These notes report only estimates from a machine-learned model of what the named methods would give, not calculations or measurements. Some random noise has been added.

The short answer is that the surrogate r2SCAN+rVV10 relaxed separation work (lower of the values for leaving the impurity on the film or on the substrate) for zircon-type ZrSiO4(101) covered first with 0.19 ML of Cl and then with Rh(001) (remark: this method failed a lab check: a work of adhesion's change between two substrates) is 0.9 J/m2.
The surrogate r2SCAN functional places the film-substrate work of separation (including relaxation, with the impurity remaining on the surface where it is more stable) for a layer of Re(0001) on a substrate of ZrO2(-111) (baddeleyite structure) with B at a coverage of 1/3 ML sandwiched between them (remark: not checked against measurements) at 1.20 J/m2.
In this work, the relaxed separation work for the NiAl(110)/K-ended cubic perovskite-type KMgF3(001) interface with N at a dose of 7.4e14 cm^-2 (remark: this method failed a lab check: a work of adhesion's change between two substrates) at the surrogate r2SCAN+rVV10 level is 0.8 J/m².
At the surrogate r2SCAN level, the relaxed work of adhesion for the interface between Cu(111) and molybdite-type MoO3(100) containing 1/3 ML of H (remark: not checked against measurements) is 0.5 J/m².
Here the work of separation (relaxed separated slabs minus the joined interface, per unit area, with the impurity on its preferred side) for an interface holding 4.1 N atoms per square nanometre between Bi(0001) and Ta-ended 211 MAX-type Ta2AlC(0001) (remark: this method has passed no lab check, and failed one on pairs that react) is given by surrogate r2SCAN+rVV10 as about 1.2 J/m2.
With surrogate r2SCAN, the relaxed work of separation for a layer of Au(001) on a substrate of CaMoO4(001) (scheelite structure) with 11.1 S atoms per square nanometre sandwiched between them (remark: not checked against measurements) is 0.1 J/m2.
Within the surrogate r2SCAN approximation, the relaxed work of separation (cost per unit area of detaching the film, with the impurity on the more favourable face) for a layer of W(110) on a substrate of B-type pentoxide-type Nb2O5(111) with H impurities at 1.2e15 cm⁻² sandwiched between them (remark: not checked against measurements) takes the value about 0.0 J/m².
We consider the Cr(110)/B-type pentoxide-type Ta2O5(111) interface with 5.0 atoms of F per square nanometre (remark: this method failed a lab check: a work of adhesion's change between two substrates), for which the surrogate r2SCAN+rVV10 interfacial work of separation is about 1.0 J/m2.
Surrogate r2SCAN predicts the work of separation for an interface holding 6.4 S atoms per square nanometre between In(101) and corundum-type Al2O3(0001) (remark: not checked against measurements) to be 0.91 J/m².
According to surrogate r2SCAN, the film-substrate work of separation (including relaxation, with the impurity remaining on the surface where it is more stable) for Cr(110) on MgO(110) (rock salt structure) with 8.0 atoms of F per square nanometre trapped beneath the film (remark: not checked against measurements) equals 1.3 J/m2.
For a film of Sn(100) on B-ended aluminium diboride-type HfB2(0001) with 8.8 H atoms per square nanometre at the interface (remark: not checked against measurements), the relaxed interfacial work of separation expected from surrogate r2SCAN is about 0.2 J/m2.
The surrogate r2SCAN+rVV10 result for the impurity-modified work of separation of a layer of Tl(0001) on a substrate of sinoite-type Si2N2O(110) with S at a dose of 1.3e15 cm^-2 sandwiched between them (remark: this method failed its lab check) is 0.88 J/m2.
Surrogate r2SCAN+rVV10 work of separation for an overlayer of La(111) on TaC(110) (rock salt structure) with Cl at 11.9 atoms per nm² at the buried interface (remark: this method has passed no lab check, and failed one on pairs that react): about 2.1 J/m2.
For W(110) on ZrC(110) (rock salt structure) with an amount of Cr equivalent to 1/3 ML trapped beneath the film (remark: not checked against measurements), the surrogate r2SCAN relaxed separation work (lower of the values for leaving the impurity on the film or on the substrate) is 4.0 J/m².
The value we adopt for the surrogate r2SCAN+rVV10 relaxed work of separation (cost per unit area of detaching the film, with the impurity on the more favourable face) of the interface between Pb(001) and calcium hexaboride-type LaB6(111) containing H at a coverage of 0.67 ML (remark: this method has passed no lab check, and failed one on pairs that react) is 0.6 J/m².
Next is orthorhombic perovskite-type LaGaO3(120) covered first with N at 0.56 monolayer coverage and then with In(101) (remark: not checked against measurements), where surrogate r2SCAN puts the work of adhesion (energy per area to part the interface into relaxed surfaces, leaving the impurity where the energy is lower) at about 0.9 J/m².
Using surrogate r2SCAN, we find that the work of separation (relaxed, with the impurity staying on whichever surface gives the lower energy) for an interface holding Cl at a dose of 1.1e15 cm^-2 between Pt(001) and Y2Si2O7(110) (thortveitite structure) (remark: not checked against measurements) is about 0.1 J/m2.
With the surrogate r2SCAN+rVV10 functional, the work of separation after relaxation for the Au(001)/Ru-ended RuSi(111) (caesium chloride structure) stack with O at a dose of 3.4e14 cm^-2 between the layers (remark: this method has passed no lab check, and failed one on pairs that react) works out to 2.02 J/m2.
